Rough figures, taken from calculations and perturbed at random

Task: estimate the approximate HSE06 result for a F–Sr defect pair (F_i–Sr_Hf) in monoclinic hafnium dioxide [P21/c] (remark: Sr_Hf–F_i can rearrange into a lower defect; F_i can rearrange into a lower defect).
Answer: E_bind for Fermi energy at the conduction band edge (positive means attraction) 0.67 eV

Q: What does approximate HSE06 give for a Ni–P defect pair (Ni_i–P_Si) in diamond cubic elemental silicon?
A: The E_bind for Fermi energy at the valence band edge (positive means attraction) is 0.13 eV.

Q: What does approximate HSE06 give for a vacancy–C defect pair (V_O–C_O) in HfZrO4 (hafnium zirconate) [Pc] (an ordered alloy) (remark: the host may rearrange around C_O(+4))?
A: The E_bind for Fermi energy at mid-gap (positive means attraction) is 0.26 eV.

Q: What does approximate HSE06 give for a F–B defect pair (F_i–B_C) in 4H-carborundum [P63mc]?
A: The E_bind for Fermi energy at mid-gap (positive means attraction) is 0.68 eV.

Task: estimate the approximate HSE06 result for a vacancy–P defect pair (V_Ga–P_N) in wurtzite gallium(III) nitride [P63mc] (remark: P_N–v_Ga(0) can rearrange into a lower defect; P_N–v_Ga can rearrange into a lower defect).
Answer: E_bind for neutral pair from neutral constituents (positive means attraction) 2.85 eV